HfTi2N4 (Cmcm), neutral Hf vacancy, Hf-rich by ML-r2SCAN meta-GGA → E_form 7.81 eV